# Neural-network predictions for possibly hypothetical materials (not calculations)

According to ML-DFT-r2SCAN, zircon thorium germanate has a bulk over shear modulus of 2.87.
According to ML-DFT-r2SCAN, orthorhombic VO(AsO₄) (vanadyl arsenate) [Pnma] has a bulk over shear modulus of 1.55.
According to ML-r2SCAN+U, triclinic CaSc₂MoO₆ [P1] has a bulk over shear modulus of 2.39.
According to ML-r2SCAN+rVV10, Rb2Te5 [P212121] has a bulk over shear modulus of 1.83.
According to ML-DFT-r2SCAN, rhombohedral ordered Al₁.₂In₁.₈SnHg₄ [R3̄m] has a bulk over shear modulus of 4.99.
According to ML-r2SCAN+U, orthorhombic Sr₂SeO₄ [Pbca] has a bulk over shear modulus of 2.05.
According to ML-r2SCAN+rVV10, triclinic C₆H₁₇GeN₃S₃ [P1̄] has a bulk over shear modulus of 2.07.
At the ML-DFT-r2SCAN level, tetragonal NaYO₂ (sodium yttrium oxide) [I4₁/amd] shows a bulk over shear modulus of 1.65.